# ML estimates for possibly hypothetical materials

ML-r2SCAN meta-GGA gives the (100) surface of NiCu7O12 [Im-3] a vacuum work function of 6.38 eV.
ML-r2SCAN meta-GGA predicts that the (10-11) surface of ordered K0.5Li0.5C6 [P6/mmm] has a vacuum work function of 3.28 eV.
ML-r2SCAN meta-GGA predicts that the (20-1) surface of Cr3Te4 [C2/m] has a vacuum work function of 4.72 eV.
ML-r2SCAN meta-GGA predicts that the (10-13) surface of WMo2C3 [P63/mmc] has a vacuum work function of 4.46 eV.
ML-DFT (PBEsol) gives the (111) surface of DyFeB [P4/nmm] a vacuum work function of 3.55 eV.
ML-r2SCAN meta-GGA gives the (100) surface of TiWCr2 [Fm-3m] a vacuum work function of 3.74 eV.
ML-r2SCAN meta-GGA predicts that the (001) surface of Al2Zn4Cu2Ag2Au7 [P2/m] has a vacuum work function of 4.55 eV.
ML-r2SCAN+rVV10 gives the (112) surface of Y5N2 [C2/c] a vacuum work function of 3.11 eV.
ML-r2SCAN meta-GGA predicts that the (10-1) surface of Ca2BiMnO6 [P21/c] has a vacuum work function of 4.82 eV.
ML-r2SCAN meta-GGA gives the (112) surface of NiAl5 [I4/mcm] a vacuum work function of 4.21 eV.
ML-r2SCAN meta-GGA gives the (10-10) surface of NbRhZn [P-62m] a vacuum work function of 4.39 eV.
ML-r2SCAN meta-GGA predicts that the (110) surface of TbAgAs2 [Cm] has a vacuum work function of 4.30 eV.
ML-r2SCAN meta-GGA gives the (111) surface of Pd9Ge2Te6 [Cm] a vacuum work function of 4.74 eV.
ML-r2SCAN meta-GGA gives the (0001) surface of KZr2ScO2 [P-3m1] a vacuum work function of 2.47 eV.
ML-r2SCAN meta-GGA gives the (111) surface of La3TaTi3HN2 [Pm-3m] a vacuum work function of 3.25 eV.
ML-r2SCAN meta-GGA gives the (131) surface of Sc12GeAsSe10 [C2/m] a vacuum work function of 3.07 eV.